formula & functional & specific interfacial energy [J/m2] \\
\hline
NiAs2 on 3C-SiC(001) & ML-r2SCAN & 1.60 \\
HfGe2/AlGaSb2(110) & ML-r2SCAN & 0.79 \\
Zr2Ag on Ga2AsP(001) & ML-r2SCAN & -1.14 \\
ZrZn2/ZnS(001) & ML-r2SCAN & 0.06 \\
Ta2Co/ZnO(0001) & ML-r2SCAN & -1.97 \\
Au3Cu/BAs(110) & ML-r2SCAN & 1.26 \\
Ti3Cu4/AlN(0001) & ML-r2SCAN & 1.79 \\
Mo2B/c-BN(110) & ML-r2SCAN & 4.24 \\
K/O-terminated diamond(110) & ML-r2SCAN & 0.47 \\
VN/ZnO(0001) & ML-r2SCAN & -0.84 \\
Ti5Ge3/α-Ga2O3(0001) & ML-r2SCAN & -2.89 \\
TiCu2Al on AlN(000-1) & ML-r2SCAN & 2.14 \\